Rough figures, taken from calculations and perturbed at random

[approximate HSE06] alpha-Al2O3, Zr–Zr defect pair (Zr(Al)–Zr(Al)): Eb (EF at the CBM, positive if bound) = 1.89 eV
[approximate r²SCAN] Y3Al5O12 [Ia-3d], S migration by the interstitial mechanism, garnet, charge +2: migration barrier for 3D diffusion = 1.33 eV
[approximate HSE06] α-quartz GeO2 [#152], Al–N defect pair (Al(Ge)–N(O)): Eb (Al(Ge)′ + N(O)′ ⇌ (Al(Ge)–N(O))′′, positive if bound) = -1.07 eV
[approximate HSE06] diamond (C), vacancy–vacancy defect pair (V(C)–V(C)): (−/2−) thermodynamic transition level below the conduction band edge = 1.99 eV
[approximate r²SCAN] AlAs, migration of the Mn interstitial, q = +2, unpaired electrons: 5: migration barrier for 3D diffusion = 0.99 eV
[approximate HSE06] 4H-SiC, Cl–C defect pair (Cl(C)–C(i)) (remark: Cl_C–C_i(0) has rearranged away from the named sites): Eb (neutral pair from neutral constituents, positive if bound) = 4.58 eV
[approximate HSE06] fluorite CaF2, Na–O defect pair (Na(Ca)–O(F)): Eb (EF at midgap, positive if bound) = -0.41 eV
[approximate HSE06] ferroelectric orthorhombic HfO2, La–La defect pair (La(Hf)–La(Hf)): (0/2−) thermodynamic transition level above the valence band edge = 0.57 eV